Estimated by a model fitted to DFT

## P6422 TaSi2(10-11) on P63/mmc Tm(0001)
ML-predicted r2SCAN+rVV10 results
interfacial work of separation: 3.47 J/m²

## tetragonal Sr₂Nb₅O₉(001) on monoclinic TiO(201̄)
ML-predicted r2SCAN+rVV10 results
interfacial work of separation: 2.56 J/m²

## P4/nmm LaOF(101) on I222 Ag2BaSnS4(100)
ML-predicted r2SCAN+rVV10 results
interfacial work of separation: 0.59 J/m²

## cubic PtIn₂(111) on monoclinic Pd₇Se₂(001)
ML-predicted r2SCAN+rVV10 results
interfacial work of separation: 2.34 J/m²

## orthorhombic Cu₃Al(100) on monoclinic GdNbO₄(221̄)
ML-predicted r2SCAN+rVV10 results
remark: this method failed a lab check: work of separation
interfacial work of separation: 1.21 J/m²

## orthorhombic TiSi(001) on cubic AuZn(110)
ML-predicted r2SCAN+rVV10 results
interfacial work of separation: 2.48 J/m²

## Rh(111)–C-ended ζ-Fe2N-structured W₂C(110) interface
ML-predicted r2SCAN+rVV10 results
remark: this method has passed no lab check, and failed one on pairs that react
interfacial work of separation: 4.03 J/m²

## P42/n Zr3Si(110) on Fm-3m Pt(110)
ML-predicted r2SCAN+rVV10 results
interfacial work of separation: 6.15 J/m²